Neural-network predictions for real and hypothetical materials

At the ML-r2SCAN level, the (1-10) face of C9H24Cl2N2O (space group #2) shows an E_vac − E_VBM of 6.06 eV.
According to ML-r2SCAN+rVV10, the (10-10) face of mercury(II) sulfide (space group #154) has an E_vac − E_VBM of 6.11 eV.
At the ML-r2SCAN level, the (12-30) surface of Cs3Bi2V3O12 (space group P63) shows an E_vac − E_VBM of 5.45 eV.
According to ML-r2SCAN+rVV10, the (012) face of Ga2 S5 Se2 Sn2 (space group #59) has an E_vac − E_VBM of 6.13 eV.
According to ML-r2SCAN+U+rVV10, the (10-10) surface of CrYbO3 (space group P-62m) has an E_vac − E_VBM of 5.01 eV.
According to ML-r2SCAN+U+rVV10, the (111) surface of YLi2O4 (space group C2/c) has an E_vac − E_VBM of 4.72 eV.
At the ML-r2SCAN+U+rVV10 level, the (010) face of La3CrTi3O12 (lanthanum chromium titanium oxide) (space group #1) shows an E_vac − E_VBM of 5.47 eV.
At the ML-r2SCAN+rVV10 level, the (001) face of As2 Ba2 O1 Sr2 (space group #139) shows an E_vac − E_VBM of 2.74 eV.
At the ML-r2SCAN+rVV10 level, the (210) face of ordered Cd0.2Zn0.8Se (space group #82) shows an E_vac − E_VBM of 5.96 eV.
According to ML-r2SCAN, the (11-20) face of CaZnFeN2 (calcium zinc iron nitride) (space group #156) has an E_vac − E_VBM of 3.38 eV.
At the ML-r2SCAN level, the (11-20) face of Ca6 N2 Se3 (space group #167) shows an E_vac − E_VBM of 3.77 eV.
According to ML-r2SCAN, the (013) face of LiHf2N3 (lithium hafnium nitride) (space group #71) has an E_vac − E_VBM of 4.33 eV.
According to ML-r2SCAN+rVV10, the (102) face of Ca1 P2 S4 (space group #62) has an E_vac − E_VBM of 5.42 eV.
At the ML-r2SCAN+U level, the (001) surface of Cu2NiBr6 (space group C2/m) shows an E_vac − E_VBM of 6.66 eV.
According to ML-r2SCAN, the (01-15) face of lanthanum sesquioxide (space group #166) has an E_vac − E_VBM of 4.92 eV.
According to ML-r2SCAN, the (100) face of strontium orthogermanate (space group #62) has an E_vac − E_VBM of 4.40 eV.